ML estimates for materials that may not exist (not first-principles results):

- amorphous Dy0.7Ti0.3O1.65 on monolayer MoS2: ML-r2SCAN with hybrid band edges (remark: a learned potential made the glass; this method failed a lab check; 4f levels left out) conduction band discontinuity (Dy0.7Ti0.3O1.65 relative to MoS2) 2.85 eV
- a-Ti0.8In0.2O1.9/GaN heterojunction: ML-r2SCAN with hybrid band edges (remark: a learned potential made the glass; this method failed a lab check) conduction band discontinuity (Ti0.8In0.2O1.9 relative to GaN) 0.52 eV
- a-Nb0.8Hf0.2O2.4/Si heterojunction: ML-r2SCAN with hybrid band edges (remark: a learned potential made the glass; this method failed a lab check) conduction band discontinuity (Nb0.8Hf0.2O2.4 relative to Si) 0.28 eV
- a-Zr0.8Hf0.2O1.71N0.19/3C-SiC heterojunction: ML-r2SCAN with hybrid band edges (remark: a learned potential made the glass; this method failed a lab check) conduction band discontinuity (Zr0.8Hf0.2O1.71N0.19 relative to 3C-SiC) 1.70 eV
- amorphous Ta2Si2O9 on Si: ML-r2SCAN with hybrid band edges (remark: a learned potential made the glass; this method failed a lab check) conduction band discontinuity (Ta2Si2O9 relative to Si) 1.07 eV
- a-B0.8Ca0.2O1.4/GaN heterojunction: ML-r2SCAN with hybrid band edges (remark: a learned potential made the glass; this method failed a lab check) conduction band discontinuity (B0.8Ca0.2O1.4 relative to GaN) 3.82 eV
- a-GaNbO4/Ge heterojunction: ML-r2SCAN with hybrid band edges (remark: a learned potential made the glass; this method failed a lab check) conduction band discontinuity (GaNbO4 relative to Ge) 1.40 eV
- a-Hf0.9Si0.1O2/4H-SiC heterojunction: ML-r2SCAN with hybrid band edges (remark: a learned potential made the glass; this method failed a lab check) conduction band discontinuity (Hf0.9Si0.1O2 relative to 4H-SiC) 1.08 eV
- a-Mg0.6Sc0.4O1.2/Si3Ge heterojunction: ML-r2SCAN with hybrid band edges (remark: a learned potential made the glass; this method failed a lab check) conduction band discontinuity (Mg0.6Sc0.4O1.2 relative to Si3Ge) 1.95 eV
- a-Zn0.7Nd0.3O0.7N0.3/4H-SiC heterojunction: ML-r2SCAN with hybrid band edges (remark: a learned potential made the glass; this method failed a lab check; 4f levels left out) conduction band discontinuity (Zn0.7Nd0.3O0.7N0.3 relative to 4H-SiC) -1.31 eV
- a-Hf0.9La0.1O1.95/single-layer WS2 heterojunction: ML-r2SCAN with hybrid band edges (remark: a learned potential made the glass; this method failed a lab check) conduction band discontinuity (Hf0.9La0.1O1.95 relative to WS2) 2.18 eV
- a-Ta0.9Nb0.1O2.5/SiGe3 heterojunction: ML-r2SCAN with hybrid band edges (remark: a learned potential made the glass; this method failed a lab check) conduction band discontinuity (Ta0.9Nb0.1O2.5 relative to SiGe3) 1.08 eV
- a-Ba0.6Tb0.4O1.2/GaN heterojunction: ML-r2SCAN with hybrid band edges (remark: a learned potential made the glass; this method failed a lab check; 4f levels left out) conduction band discontinuity (Ba0.6Tb0.4O1.2 relative to GaN) 1.10 eV
- a-AlBO3/InGaP2 heterojunction: ML-r2SCAN with hybrid band edges (remark: a learned potential made the glass; this method failed a lab check) conduction band discontinuity (AlBO3 relative to InGaP2) 3.39 eV
- amorphous Si0.6Dy0.4O1.8 on GaN: ML-r2SCAN with hybrid band edges (remark: a learned potential made the glass; this method failed a lab check; 4f levels left out) conduction band discontinuity (Si0.6Dy0.4O1.8 relative to GaN) 3.05 eV
- amorphous Ge0.9B0.1O1.95 on monolayer WSe2: ML-r2SCAN with hybrid band edges (remark: a learned potential made the glass; this method failed a lab check) conduction band discontinuity (Ge0.9B0.1O1.95 relative to WSe2) 0.12 eV